Estimates for ideal, clean interfaces

compound  theory  remark  work of separation [J/m²]
Im-3m Fe(100) on P63/mmc Sr(10-11)  ML-estimated r2SCAN+rVV10  -  1.78
R-3m RbSmO2(10-14) on P-3m1 La2O2Se(01-11)  ML-estimated r2SCAN+rVV10  -  0.78
monoclinic ZrS₃ (001) grown on trigonal Pr₂O₃ (01-11)  ML-estimated r2SCAN+rVV10  -  0.74
orthorhombic OsSb₂ (101) grown on rhombohedral NaLuS₂ (0001)  ML-estimated r2SCAN+rVV10  -  0.49
tetragonal NbRu (110) grown on tetragonal NbAs (001)  ML-estimated r2SCAN+rVV10  -  5.07
orthorhombic YSi (111) grown on tetragonal MgSiAs₂ (110)  ML-estimated r2SCAN+rVV10  this method failed a lab check: work of separation  1.49
P6/mmm ScB2(11-20) on Fd-3m LuRh2(111)  ML-estimated r2SCAN+rVV10  -  4.29
orthorhombic Cr₃C₂ (001) grown on cubic YP (100)  ML-estimated r2SCAN+rVV10  -  2.64